Calculated results with some random noise added

[approximate hybrid DFT (HSE06)] silicon, defect pair of antimony at a substitutional site and arsenic at a substitutional site (SbSi–AsSi): binding energy Eb for neutral pair from neutral constituents (energy cost of separating the pair) = 0.29 eV
[approximate hybrid DFT (HSE06)] m-hafnium oxide, defect pair of a tin substitutional on hafnium and a barium substitutional on hafnium (SnHf–BaHf): binding energy Eb for (Ba_Hf-Sn_Hf)⁻ formed from Ba_Hf⁻ + Sn_Hf⁰ (energy cost of separating the pair) = 0.69 eV
[approximate hybrid DFT (HSE06)] alpha-alumina (R-3c), defect pair of a magnesium substitutional on aluminum and a hafnium substitutional on aluminum (MgAl–HfAl): binding energy Eb for EF at the VBM (energy cost of separating the pair) = 0.01 eV
[approximate hybrid DFT (HSE06)] aluminum nitride, defect pair of a magnesium substitutional on aluminum and a beryllium substitutional on aluminum (MgAl–BeAl): binding energy Eb for (Be_Al-Mg_Al)⁻ formed from Be_Al⁰ + Mg_Al⁻ (energy cost of separating the pair) = 0.05 eV
[approximate hybrid DFT (HSE06)] gallium nitride, defect pair of hydrogen at an interstitial site and an indium substitutional on gallium (H_i–In_Ga): binding energy Eb for (In_Ga-H_i)⁺ formed from In_Ga⁰ + H_i⁺ (energy cost of separating the pair) = 0.1 eV
[approximate hybrid DFT (HSE06)] α-quartz silica (P3_221), defect pair of an oxygen interstitial and a tin substitutional on silicon (O_i–Sn_Si) (remark: the host may rearrange around Sn_Si–O_i(-1)): binding energy Eb for EF at midgap (energy cost of separating the pair) = 0.52 eV
[approximate hybrid DFT (HSE06)] β-gallium oxide, defect pair of a silicon substitutional on gallium and a hafnium substitutional on gallium (SiGa–HfGa): binding energy Eb for (Hf_Ga-Si_Ga)²⁺ formed from Hf_Ga⁺ + Si_Ga⁺ (energy cost of separating the pair) = -0.38 eV
[approximate hybrid DFT (HSE06)] HfZrO4 (Pc), Al on Hf's site next to Sc on Hf's site, an ordered alloy (remark: the host may rearrange around Al_Hf–Sc_Hf(0)): binding energy Eb for neutral pair from neutral constituents (energy cost of separating the pair) = 1.22 eV